Machine-learning estimates

Task: estimate the ML-r2SCAN with HSE06 band edges result for the Pᵢ defect in orthorhombic KLiBaMgP₂ [Pmma] (optimal growth conditions for forming the defect) (remark: further charges may be stable).
Answer: formation energy in the +2 charge state with the Fermi level at the valence band maximum 1.00 eV

Task: estimate the ML-r2SCAN with HSE06 band edges result for the N_S defect in tetragonal silver mercury gallium sulfide (AgHg₂GaS₄) [I4̄2m] (optimal growth conditions for forming the defect) (remark: further charges may be stable).
Answer: formation energy in the +2 charge state with the Fermi level at the valence band maximum 3.42 eV

Q: What does ML-r2SCAN with HSE06 band edges give for the Sb_Ga defect in cubic aluminum gallium antimonide (AlGa₃Sb₄) [P4̄3m] (optimal growth conditions for forming the defect) (remark: further charges may be stable)?
A: The formation energy in the +2 charge state with the Fermi level at the valence band maximum is 0.69 eV.

Task: estimate the ML-r2SCAN+rVV10 with HSE06 band edges result for the As_Se defect in triclinic MgAsSe₂ [P1] (optimal growth conditions for forming the defect) (remark: further charges may be stable).
Answer: formation energy in the +2 charge state with the Fermi level at the valence band maximum 1.03 eV

Task: estimate the ML-r2SCAN with HSE06 band edges result for S on Cd's site in BaCdS2 [Pnma] (in the growth that favours it most) (remark: further charges may be stable).
Answer: formation energy in the +2 charge state with the Fermi level at the valence band maximum 0.38 eV

Q: What does ML-r2SCAN with HSE06 band edges give for the Ca_Zn defect in tetragonal calcium zinc molybdenum oxide (Ca₂ZnMoO₆) [I4/m] (optimal growth conditions for forming the defect) (remark: further charges may be stable)?
A: The formation energy in the +2 charge state with the Fermi level at the valence band maximum is -0.13 eV.

Task: estimate the ML-r2SCAN with HSE06 band edges result for the V_O defect in monoclinic NaSn₂(AsO₄)₃ [Cm] (optimal growth conditions for forming the defect) (remark: further charges may be stable).
Answer: formation energy in the +2 charge state with the Fermi level at the valence band maximum -3.25 eV

Q: What does ML-r2SCAN with HSE06 band edges give for S vacancy in Li2CdSnSeS3 [Cm] (in the growth that favours it most) (remark: further charges may be stable)?
A: The formation energy in the +2 charge state with the Fermi level at the valence band maximum is -0.29 eV.

Q: What does ML-r2SCAN with HSE06 band edges give for the Ni_Hf defect in ferroelectric orthorhombic hafnium dioxide (optimal growth conditions for forming the defect) (remark: further charges may be stable)?
A: The formation energy in the +2 charge state with the Fermi level at the valence band maximum is 1.67 eV.

Q: What does ML-r2SCAN+rVV10 with HSE06 band edges give for the N_S defect in orthorhombic Sb₂S₃ (antimony(III) sulfide) [Pnma] (optimal growth conditions for forming the defect) (remark: further charges may be stable)?
A: The formation energy in the +2 charge state with the Fermi level at the valence band maximum is 1.81 eV.

Task: estimate the ML-r2SCAN+rVV10 with HSE06 band edges result for vanadium incorporated on the Rb sublattice in hexagonal rubidium barium antimonide (RbBaSb) [P6₃/mmc] (optimal growth conditions for forming the defect) (remark: further charges may be stable).
Answer: formation energy in the +2 charge state with the Fermi level at the valence band maximum 1.22 eV

Q: What does ML-r2SCAN with HSE06 band edges give for the Si_Sr defect in monoclinic Ba₂SrSi₂O₇ [C2/c] (optimal growth conditions for forming the defect) (remark: further charges may be stable)?
A: The formation energy in the +2 charge state with the Fermi level at the valence band maximum is -3.88 eV.

Task: estimate the ML-r2SCAN+rVV10 with HSE06 band edges result for the V_O defect in orthorhombic Mg₅P₂O₂ [Ima2] (optimal growth conditions for forming the defect) (remark: further charges may be stable).
Answer: formation energy in the +2 charge state with the Fermi level at the valence band maximum -1.12 eV

Q: What does ML-r2SCAN+rVV10 with HSE06 band edges give for the Yb_Al defect in triclinic potassium aluminum arsenide (K₃AlAs₂) [P1̄] (optimal growth conditions for forming the defect) (remark: further charges may be stable)?
A: The formation energy in the +2 charge state with the Fermi level at the valence band maximum is 0.37 eV.

Q: What does ML-r2SCAN with HSE06 band edges give for Zn vacancy in BaZnS2 [Pmn21] (in the growth that favours it most) (remark: further charges may be stable)?
A: The formation energy in the +2 charge state with the Fermi level at the valence band maximum is 0.48 eV.

Q: What does ML-r2SCAN with HSE06 band edges give for the V_N defect in triclinic actinium manganese nitride (AcMnN₂) [P1] (optimal growth conditions for forming the defect) (remark: further charges may be stable)?
A: The formation energy in the +2 charge state with the Fermi level at the valence band maximum is -0.41 eV.